Compound; Symmetry; Functional; Result
Rb5Tc2O6; R3m; ML-r2SCAN; m_h* 26.2 m_e
Cs₂ZnHfS₄; No. 15; ML-r2SCAN+rVV10; m_h* 2.05 m_e
CsTaF6; R-3; ML-r2SCAN; m_h* 26.1 m_e
Sr₃Ga₄O₉; No. 35; an ML model of a calculation of effective masses (r2SCAN on HSE06's structure, without spin-orbit coupling); average hole effective mass 10.8 m_e
GaAsSe4; P21/c; ML-r2SCAN+rVV10, averaged at 300 K; average hole effective mass 1.40 m_e
Zn3Cr4CuTeS3F20; P-1; ML-r2SCAN+U; m_h* 10.9 m_e
LaNbO2(SeO3)2; Aem2; ML-r2SCAN; m_h* 2.25 m_e
Ca₂Sc₉MnAl₃O₂₁; No. 67; ML-r2SCAN; m_h* 27.3 m_e
CuRh₃(PO₄)₆; No. 1; ML-r2SCAN+U; m_h* 7.9 m_e
K2ZrCl5F; I4mm; ML-r2SCAN+rVV10; m_h* 1.71 m_e
Ca₃Al₃NbTa₂O₁₄; No. 150; ML-r2SCAN; m_h* 8.3 m_e
CuRhSe₂; No. 11; ML-r2SCAN; m_h* 1.26 m_e
Rb₃Sr₂UO₆; No. 12; ML-r2SCAN+U; m_h* 44 m_e
K₂CaNb₂O₇; No. 139; ML-r2SCAN; m_h* 3.4 m_e
C21H24O8Bi2; P1; ML-r2SCAN+rVV10; m_h* 6.3 m_e
K6Si10O23; P-62m; ML-r2SCAN; m_h* 6.4 m_e